Estimated by a model fitted to DFT

| Formula | Space group | Case | Method | Remark | Result |
|---|---|---|---|---|---|
| zinc-blende InP | F-43m | Mn-for-In substitution adjacent to an interstitial N atom | ML-HSE | shallow levels aren't counted | (+/0) donor level below the conduction band 1.09 eV |
| C-type Sc<sub>2</sub>O<sub>3</sub> | - | Se-for-O substitution adjacent to an interstitial N atom | ML-estimated HSE | shallow levels aren't counted | (4+/3+) transition level below the conduction band 4.84 eV |
| monoclinic Ga<sub>2</sub>O<sub>3</sub> | - | Al-for-Ga substitution adjacent to a N-for-O substitution | ML-HSE | shallow levels aren't counted | (5+/4+) transition level below the conduction band 3.92 eV |
| α-quartz SiO<sub>2</sub> | - | Re-for-Si substitution adjacent to an interstitial K atom | estimated HSE | shallow levels aren't counted | (-/2-) double acceptor level below the conduction band 0.36 eV |